Estimated by a model fitted to DFT

hexagonal GaN, interstitial Ga atom next to one As atom in place of a host Ga atom by estimated HSE06 -> binding energy when E_F lies at the conduction band's bottom 1.84 eV
monoclinic ZrO2, nearest-neighbor pair of substitutional P on the O sublattice and substitutional La on the Zr sublattice by estimated HSE06 -> fixed-charge binding energy (q = +2) 1.14 eV
4H-SiC, N replacing a C atom beside Co on the Si site by ML-predicted HSE06 (remark: shallow levels aren't counted) -> location of ε(+1/0) above the valence band edge 0.53 eV
HfO2 [Pca21], complex of La in place of one Hf atom and S replacing an O atom by ML-HSE06 (remark: shallow levels aren't counted) -> position of the -1/-2 level above the VBM 5.82 eV
silicon, Ta replacing a Si atom beside Sb on the Si site by surrogate HSE06 -> binding energy evaluated at mid-gap -0.29 eV